formula  theory  unrelaxed work of separation W_sep [J m-2]
1L-WSi2N4/RuO2(110)  ML-r2SCAN+rVV10  0.4
1L-phosphorene/Rh(111)  ML-r2SCAN+rVV10  3.8
1L-PdS2/ZrSiSe  ML-r2SCAN+rVV10  0.3
1L-MoSe2/Pt(110)  ML-r2SCAN+rVV10  1.5
1L-phosphorene/Pd(111)  ML-r2SCAN+rVV10  2.8
1L-MoSe2/TiS2  ML-r2SCAN+rVV10  0.3
monolayer Bi2Te3 on Ag(111)  ML-r2SCAN+rVV10  0.8
monolayer GaS on AuAl2(111)  ML-r2SCAN+rVV10  0.3
1L-BiOCl/graphite  ML-r2SCAN+rVV10  0.2
1L-Sb2Te3/As(0001)  ML-r2SCAN+rVV10  0.3
1L-PbI2/Co(10-10)  ML-r2SCAN+rVV10  0.6
1L-SnO/V(110)  ML-r2SCAN+rVV10  1.8
1L-MoTe2/NbSe2  ML-r2SCAN+rVV10  0.3
monolayer MoS2 on Ta(110)  ML-r2SCAN+rVV10  2.4
1L-SnS/TiTe2  ML-r2SCAN+rVV10  0.3
1L-PbI2/RhTe2  ML-r2SCAN+rVV10  0.2